a Rh2Sn/CdS(10-10) Schottky junction was studied in ML-r2SCAN with HSE06 band edges (remark: this method failed a lab check), where its electron barrier equals 0.36 eV.

ZrGa2 on 6H-SiC(0001) was studied in ML-r2SCAN with HSE06 band edges (remark: this method failed a lab check), where its electron barrier equals 0.92 eV.

AuZn on CdSe(000-1) was studied in ML-r2SCAN with HSE06 band edges (remark: this method failed a lab check), where its electron barrier equals 0.08 eV.

a SrGe/6H-SiC(000-1) Schottky junction was studied in ML-r2SCAN with HSE06 band edges (remark: this method failed a lab check), where its electron barrier equals 2.28 eV.

Within ML-r2SCAN with HSE06 band edges, a Lu/4H-SiC(000-1) Schottky junction (remark: this method failed a lab check) is found to have an electron barrier of 1.89 eV.

Within ML-r2SCAN with HSE06 band edges, Y2In on α-Ga2O3(0001) (remark: this method failed a lab check) is found to have an electron barrier of -0.02 eV.

Within ML-r2SCAN with HSE06 band edges, a Nb3Pt/AlGaN2(000-1) Schottky junction (remark: this method failed a lab check) is found to have an electron barrier of 1.79 eV.

a Na/AlGaN2(0001) Schottky junction was studied in ML-r2SCAN with HSE06 band edges (remark: this method failed a lab check), where its electron barrier equals 0.84 eV.

Within ML-r2SCAN with HSE06 band edges, an ErAs/CdS(10-10) Schottky junction (remark: this method failed a lab check; 4f levels left out) is found to have an electron barrier of 0.13 eV.

a NiB/AlSb(001) Schottky junction was studied in ML-r2SCAN with HSE06 band edges (remark: this method failed a lab check), where its electron barrier equals 0.93 eV.

a Zr/O-terminated diamond(001) Schottky junction was studied in ML-r2SCAN with HSE06 band edges (remark: this method failed a lab check), where its electron barrier equals 3.31 eV.

Within ML-r2SCAN with HSE06 band edges, a ScNi/SiGe(110) Schottky junction (remark: this method failed a lab check) is found to have an electron barrier of 0.49 eV.

Within ML-r2SCAN with HSE06 band edges, a EuSi2/diamond(001) Schottky junction (remark: this method failed a lab check) is found to have an electron barrier of 4.28 eV.

Within ML-r2SCAN with HSE06 band edges, ScB12 on GaP(001) (remark: this method failed a lab check) is found to have an electron barrier of 0.89 eV.

PdGa on 4H-SiC(0001) was studied in ML-r2SCAN with HSE06 band edges (remark: this method failed a lab check), where its electron barrier equals 1.60 eV.

a ScNi2Ga/AlGaN2(10-10) Schottky junction was studied in ML-r2SCAN with HSE06 band edges (remark: this method failed a lab check), where its electron barrier equals 1.72 eV.